compound & space group & system & theory & remark & result \\
\hline
Zn(0001)/HfO2(210) (polar orthorhombic hafnia type) interface & - & - & ML-r2SCAN+rVV10 & this method failed a lab check & W_sep 0.83 J/m2 \\
F-43m BN(110) on Fm-3m Cs2PbCl6(111) & - & - & ML-r2SCAN+rVV10 & this method failed a lab check & W_sep 0.29 J/m2 \\
Rb12BaY13BiS25 & P1 & neutral S vacancy, S-rich & ML-r²SCAN & - & defect formation energy 5.06 eV \\
a-Mg-Al-Ti-O (cation ratio Mg:Al:Ti = 51:43:6) & - & - & ML-r²SCAN & a learned potential made the glass & predicted electronic band gap taking tail states into account 3.49 eV \\
Li6HfZr2Ni3O12 & C2 & - & ML-r2SCAN+U & - & electron band mass 3.2 m_0 \\
TiSb2/AlP(001) stack & - & - & ML-r²SCAN & - & interfacial energy γ 1.05 J/m2 \\
Si dissolved in Co (hcp) at 650 K & - & - & ML-r²SCAN & - & ΔG_seg at grain boundaries -0.26 eV \\
Zr8Mn & C2/m & (20-1) surface & ML-r²SCAN & - & work function Φ 3.61 eV \\
Rb2BrClF8 & P21/m & - & ML-r²SCAN & - & electron band mass 9.1 m_0 \\
Zr16GeBi8Pt7 & R-3m & - & ML-MS2 & - & formation energy per atom -0.71 eV atom⁻¹ \\
a-Sn-Si-In-O (cation ratio Sn:Si:In = 47:37:16) & - & - & ML-r²SCAN & a learned potential made the glass & static relative permittivity 10.2 \\
BaPdP2O7 & Pnma & - & ML-r²SCAN & - & formation energy per atom -2.36 eV atom⁻¹ \\